# Estimates from a network trained on simulations for materials that may not exist (not first-principles results)

InSnSb2S2 (space group Imm2) by ML-DFT-r2SCAN -> DOS at the Fermi level 0.243 per eV per atom
CsRb2BrI2 (space group P21/m) by ML-r2SCAN+rVV10 -> predicted smallest direct gap 4.44 eV